Meanwhile, the ML-estimated lattice thermal conductivity of Pt₀.₁₂Ni₁.₈₈Mn is 2.8 W m⁻¹ K⁻¹. GeBi₃ScTe₇ has a room-temperature ML-estimated lattice part of the thermal conductivity of 0.71 W/(m K).